Sr(111) on RuO2(100) (rutile structure); ML-r2SCAN+rVV10; spacing: 1.10 Å
SiO₂ (110) (rutile type)/Na (110) interface; ML-r2SCAN+rVV10; spacing: 1.49 Å
Nb-ended aluminium diboride-structured NbB₂ (0001)/Pd (111) interface; ML-r2SCAN+rVV10; spacing: 2.20 Å
rhombohedral oxyfluoride-structured YOF (0001)/K (110) interface; ML-r2SCAN+rVV10; spacing: 2.62 Å
Cd(0001) on VSi-ended V3Si(001) (A15 structure); ML-r2SCAN+rVV10; spacing: 2.11 Å
calcium hexaboride-structured LaB₆ (111)/Sb (0001) interface; ML-r2SCAN+rVV10; spacing: 2.57 Å
α-MoB-structured WB (112)/CoAl (110) interface; ML-r2SCAN+rVV10; spacing: 1.63 Å
rock salt-structured KCl (110)/Tl (0001) interface; ML-r2SCAN+rVV10; spacing: 3.28 Å
thortveitite-structured Y₂Si₂O₇ (110)/Ga (010) interface; ML-r2SCAN+rVV10; spacing: 2.10 Å
litharge-structured SnO (001)/Li (110) interface; ML-r2SCAN+rVV10; spacing: 2.66 Å
CuAu(101) on MgB2(10−11) (aluminium diboride structure); ML-r2SCAN+rVV10; spacing: 1.86 Å
Ti-ended 312 MAX-structured Ti₃SiC₂ (0001)/Re (0001) interface; ML-r2SCAN+rVV10; spacing: 2.40 Å